In place of calculations or measurements, all entries below give a machine-learned model's estimate of what the named method would yield. Some random noise has been added.

With the ML-predicted r2SCAN functional, the interface segregation energy for Zn on the Si sublattice placed at the Rh2Sb-on-Si(110) interface (remark: an idealized interface) works out to -1.32 eV.
For a single Se atom replacing Si at the interface that Si(001) forms with ScSb (relaxed from COD 1527139) (remark: an idealized interface), the ML-predicted r2SCAN best-site segregation energy is -2.0 eV.
ML-predicted r2SCAN dopant segregation energy (positive if the dopant prefers the semiconductor interior to every interface site) for the Hf/Si(110) heterointerface hosting interstitial Pd (remark: an idealized interface): -1.9 eV.
[ML-predicted r2SCAN] The segregation energy for interstitial Zr where a-Sc0.9Si0.1O1.55 meets Ge(001) (remark: an idealized interface; a learned potential made the glass) is about -6.2 eV.
